# Approximate values from a learned model for real and hypothetical materials

1. interface between Pb (001) and Mo₂N (100): ML-r2SCAN+rVV10 (remark: this method failed a lab check) reversible work per unit area to separate the interface into two free surfaces 1.68 J/m2